Neural-network predictions for possibly hypothetical materials (not first-principles results):

ML-DFT-r2SCAN run on ZrZn2P (space group P4/mmm, tetragonal) finished: solar absorptivity of the opaque material = 41.7 %
ML-DFT-r2SCAN run on Sc3PS2 (space group C2/m, monoclinic) finished: solar absorptivity of the opaque material = 46.5 %
ML-DFT-r2SCAN run on Ca4Mg21Al33Zn2 (space group C2/m) finished: solar absorptivity of the opaque material = 20.6 %
ML-r2SCAN+rVV10 run on Ba2In5Bi4 (space group P2/m, monoclinic) finished: solar absorptivity of the opaque material = 37.1 %
ML-DFT-r2SCAN run on La2NiGe2SbRuRh (space group P-4m2, tetragonal) finished: solar absorptivity of the opaque material = 48.4 %
ML-DFT-r2SCAN run on Pt3Zn2 (space group P4/mmm, tetragonal) finished: solar absorptivity of the opaque material = 32.5 %
ML-DFT-r2SCAN run on Sr2NiGa4Cu3 (space group P-4m2, tetragonal) finished: solar absorptivity of the opaque material = 29.2 %
ML-DFT-r2SCAN run on Cs2In9Ag3Au6 (space group R-3m) finished: solar absorptivity of the opaque material = 30.4 %
ML-DFT-r2SCAN run on YSnNi4 (space group P2/c) finished: solar absorptivity of the opaque material = 38.2 %
ML-DFT-r2SCAN run on VCrB3 (space group Cmcm, orthorhombic) finished: solar absorptivity of the opaque material = 40.9 %
ML-DFT-r2SCAN run on Nb7O13 (space group P-1) finished: solar absorptivity of the opaque material = 66.5 %
ML-DFT-r2SCAN run on Sc2Mo2C3 (space group C2/m) finished: solar absorptivity of the opaque material = 49.2 %
ML-DFT-r2SCAN run on ErRh3B2 (space group P6/mmm, hexagonal) finished: solar absorptivity of the opaque material = 40.2 %
ML-r2SCAN+rVV10 run on Ba2VSi (space group R3m) finished: solar absorptivity of the opaque material = 54.6 %
ML-DFT-r2SCAN run on Al3V21Cr4As8 (space group P4/nmm, tetragonal) finished: solar absorptivity of the opaque material = 41.7 %
ML-r2SCAN+rVV10 run on As5GeBi2 (space group Pbam, orthorhombic) finished: solar absorptivity of the opaque material = 34.3 %